A machine-learned model estimated all of the following values to approximate the stated functional; they are not calculations or measurements. Some random noise has been added.

The short answer is that the ML-estimated r2SCAN+rVV10 relaxed work of adhesion for an interface holding 14.1 S atoms per square nanometre between CoAl(110) and B-ended aluminium diboride-type ScB2(0001) (remark: this method has passed no lab check, and failed one on pairs that react) is about 2.6 J/m².
The interface segregation energy (referenced to the dopant inside the semiconductor, negative if the best interface site attracts it) obtained with ML-estimated r2SCAN for one P atom in place of a host Si atom at the interface of Sc on SiGe(110) (remark: an idealized interface) is -1.41 eV.
The best-site segregation energy that ML-estimated r2SCAN assigns to a substitutional S atom in the interfacial region of HfRu/Si(110) (remark: an idealized interface) is -2.55 eV.
ML-estimated r2SCAN puts the dopant segregation energy for interstitial Hf at the Si(110) face beneath a layer of PdGa5 (relaxed from COD 1522867) (remark: an idealized interface) at about -2.0 eV.
